Estimates, from a fitted model

# ML-estimated direct bandgap [eV]; ML-estimated melting temperature T_m [K]; ML-estimated Debye characteristic temperature [kelvins]; ML-estimated formation enthalpy [eV/atom]
Ca1 O7 Se2 Zn2 = 5.6, 1080, 324, -1.72
B3 Cu2 H18 I9 N3 = 2.3, 514, 159, -0.38
In5Cu0.57Ag0.43S8 = 1.7, 1270, 251, -0.69
MnSi0.89Ge0.11O3 = 4.1, 1484, 556, -2.68
arsenic pentaselenide (As2Se5) = 1.8, 512, 159, -0.08
Ca6 H8 N6 S1 = 3.6, 1123, 456, -0.93
RbBi0.98Sb0.02S2 = 2.1, 1096, 199, -0.79
LaY3O6 = 6.0, 2511, 443, -3.89
Sm0.5Lu0.5N (samarium lutetium nitride) = 1.4, 2820, 458, -1.89
As3 Cd2 P1 Sn2 = 0.63, 958, 232, -0.16
Ga1 Ir1 P1 (#216) = 1.1, 1536, 297, -0.61
AlAs0.9Sb0.1 (#216) = 2.1, 1750, 377, -0.55
K2AgBiBr5.5Cl0.5 = 2.8, 730, 142, -1.21
LaCuSnS3 = 2.0, 1209, 258, -1.26
LiBiI4 (lithium bismuth iodide) = 2.2, 688, 123, -0.70
B2 O4 Tb1 = 6.7, 1663, 595, -3.20